Calculated results with some random noise added

approximate HSE06 gives a vacant O site beside an O vacancy in rutile GeO2 a reaction energy gain for v_O(0) + v_O(+2) → v_O–v_O(+2) of 1.69 eV.

approximate HSE06 gives Mg on Al's site next to a vacancy of N in wurtzite AlN a binding energy associated with Mg_Al(-1) + v_N(+1) → Mg_Al–v_N(0) of 1.29 eV.

approximate HSE06 gives a complex of a Hf atom occupying an Al site and a Si_Al substitution in theta-Al2O3 a binding energy at E_F = the conduction band's bottom of 1.14 eV.

approximate HSE06 gives the S_C-S_C pair in 4H-SiC [P63mc] a binding energy of the pair in charge state 0 of -0.12 eV.

approximate HSE06 gives a single O interstitial paired with the O_i defect at nearest-neighbour distance in HfO2 [Pca21] (remark: O_i–O_i(-4) may not be converged) a complex binding energy with E_F at mid-gap of 0.52 eV.

approximate HSE06 predicts that the first-neighbour pair formed by Li occupying one Ga site and C on the O sublattice in β-Ga2O3 (remark: C_O–Li_Ga(+4) has rearranged away from the named sites) has a charge-conserving binding energy for C_O(+4) + Li_Ga(0) → C_O–Li_Ga(+4) of 6.71 eV.

approximate HSE06 predicts that a nearest-neighbor pair of interstitial H and F replacing an O atom in B4 ZnO has a neutral-state association energy of 0.25 eV.

approximate HSE06 predicts that Al on Si's site next to B on Si's site in hafnon, HfSiO4 (remark: Al_Si–B_Si can rearrange into a lower defect) has a neutral-state association energy of 0.93 eV.

approximate HSE06 predicts that the Cl interstitial immediately neighbouring Sn at a site normally held by Si in c-Si (remark: Sn_Si–Cl_i(+1) is lower with its parts further apart) has a binding energy of the +1 complex of -0.71 eV.

approximate HSE06 gives a Sc atom occupying a Zr site beside a La_Zr substitution in baddeleyite (ZrO2) a binding energy for E_F pinned at mid-gap of 0.05 eV.

approximate HSE06 predicts that the Mg vacancy as a nearest neighbour of the Sc-on-Mg substitution in MgO [Fm-3m] has a defect-pair binding energy for Sc_Mg(+1) + v_Mg(-2) → Sc_Mg–v_Mg(-1) of 0.95 eV.

approximate HSE06 predicts that the Sc_Ga-Sn_Ga pair in wurtzite GaN has a Fermi-level-dependent binding energy at the conduction band's bottom of 0.19 eV.

approximate HSE06 gives the In_Ga-V_Ga complex in zinc-blende GaAs (remark: In_Ga–v_Ga can rearrange into a lower defect; v_Ga can rearrange into a lower defect) a pair binding energy (In_Ga(0) + v_Ga(-2) → In_Ga–v_Ga(-2)) of 0.31 eV.

approximate HSE06 gives an Al atom occupying a Ga site paired with N substituting for O in InGaZnO4 [P2/m] (an ordered alloy) (remark: Al_Ga–N_O(+4) has rearranged away from the named sites; Al_Ga–N_O(+4) may not be converged; N_O(+4) may not be converged) a binding energy (attraction positive) for Al_Ga(0) + N_O(+4) → Al_Ga–N_O(+4) of 0.14 eV.

approximate HSE06 predicts that the O_P-V_P complex in zinc-blende InP (remark: the host may rearrange around O_P–v_P(+2)) has a pair binding energy at total charge +2 of 0.03 eV.

approximate HSE06 gives a nearest-neighbor pair of tungsten in place of one hafnium atom and a scandium atom occupying a hafnium site in HfZrO4 [Pc] (an ordered alloy) a binding energy (positive if they attract) (Sc_Hf(-1) + W_Hf(0) → Sc_Hf–W_Hf(-1)) of -0.03 eV.